Machine-learning estimates, not calculations

α-Al2O3, substitutional Li on the Al site adjacent to the O vacancy
functional: surrogate HSE06
binding energy for all-neutral constituents: 7.49 eV

diamond, 1NN complex of Al substituting for C with one F atom in an interstitial position
functional: ML-estimated HSE06
defect-pair binding energy for Al_C(-1) + F_i(-1) → Al_C–F_i(-2): -0.97 eV

cubic BN, Na_i interstitial beside an extra, interstitial carbon atom
functional: surrogate HSE06
pair binding energy (C_i(-2) + Na_i(+1) → C_i–Na_i(-1)): 3.24 eV

HfZrO4 (Pc), complex of a single In atom replacing Hf and one Be atom in place of a host Zr atom at nearest-neighbour separation, an ordered alloy
functional: surrogate HSE06
binding energy with the Fermi level at the host's own trapped hole's level: 0.97 eV

fluorite CaF2, substitutional silver on the calcium sublattice paired with aluminum substituting for calcium
functional: estimated HSE06
remark: shallow levels aren't counted
-2/-3 level relative to the VBM: 9.44 eV

orthorhombic Si2N2O, complex of the Be-on-Si substitution and the C-on-N substitution at nearest-neighbour separation
functional: ML-estimated HSE06
binding energy with the Fermi level at mid-gap: -0.8 eV

CuAu-type InGaAs2, Al on In's site next to a vacancy of As, an ordered alloy
functional: estimated HSE06
binding energy for Al_In(0) + v_As(+1) → Al_In–v_As(+1): -0.13 eV

alpha-quartz SiO2 (P3221), extra Cu atom between lattice sites and C at an interstitial site on neighbouring sites
functional: ML-estimated HSE06
remark: shallow levels aren't counted
+1/0 level relative to the VBM: 3.51 eV